# Neural-network predictions for real and hypothetical materials

Compound & Space group & Functional & Electron polaron mass [m_e] \\
\hline
RbGe$_{3}$Bi$_{4}$Se$_{10}$ & P$\bar{4}$ & ML-r2SCAN+rVV10 and r2SCAN & 0.88 \\
K$_{4}$PtSe$_{5}$S$_{2}$ & Pmmm & ML-r2SCAN+rVV10 and r2SCAN & 1.03 \\